Estimates, from a fitted model

ML-estimated Debye temperature Θ_D [K]:
In2TeO5 is 328
B2Ir is 423
Sr2Mn3S6O18 [P21/c] is 356
TbIrO2 is 297
ZrCu2 is 307
TmSn2Pd is 228
LuPd3B2 is 326
Sr10W7N3 is 180
Pr2B9Ni15 is 479
AlGa3S5 is 299
MnAs2Se3 is 189
SnHg3N is 111
Co0.64Ni0.36 is 458
Mn4NiGa2Si is 398
cubic Ti0.06W0.94 [Im-3m] is 376
NiGe0.98Sn0.02 is 378
Ba2Fe3(VO)2 is 299
LiScSr2Ge2 is 299
C3Hf2Ti is 621
LuRuP is 326
Ce0.8La0.2Ru2Si2 is 342
Au0.64In0.1105Ga0.0195B0.23N is 233
Mg(FeSn)6 is 343
Al2LuGa is 324